Estimates, from a fitted model

For each compound: ML-estimated elastic constant c44 [GPa]; ML-estimated volume per atom [Å³ per atom]
sodium magnesium silver oxide (Na3MgAgO3) = 34 13.7
cubic potassium fluoride (KF2) (Fm-3m, no. 225) = 5.2 16.9
Cr2.9Mn0.1Os = 120 12.7
Sr(HO)2 = 12 12.0
Ti0.94Zr0.06C1.97 = 110 9.8
rubidium zirconium sulfide (Rb2Zr3S7) = 19 26
Ge2H2S2.82Te0.18 = 11 20
Sb7O3 = 29 22
cerium erbium cobalt silicide (CeEr6Co9Si6) = 67 16.6
Tl0.98Bi0.02I (Pm-3m) = 8 38
yttrium thulium oxide (YTmO3) = 74 14.1
RbBS3O11 = 15 14.0
cubic cadmium silicide (Cd2Si) (Fm-3m, no. 225) = 33 22
Eu0.2Gd0.8 intermetallic = 22 38
Pr2Ti2O7 (praseodymium dititanate) = 75 12.4
Ti0.52V0.48 = 38 15.7
LiSnI4Cl = 7.6 37
Ca0.12Mn2.43Al1.98Fe0.376Ni0.094Ge3O12 = 90 10.4
Al2Sb = 22 22
BaGe2Rh2 = 45 21
Cd2O = 18 17.2
lithium cadmium copper fluoride (LiCdCuF5) = 28 12.0
rubidium potassium iodide (Rb0.99K0.01I) = 2.9 49
BaGa2O4 (barium gallate) = 35 15.5